According to ML-r2SCAN meta-GGA, CaGaSn in P6_3/mmc, no. 194 has a compression modulus of 46.3 GPa.